Cs3PaSe8 in I-42m, one protactinium and one selenium atom with their lattice sites swapped, charge: 0 by ML-r2SCAN+rVV10 -> formation energy of a close antisite pair 4.59 eV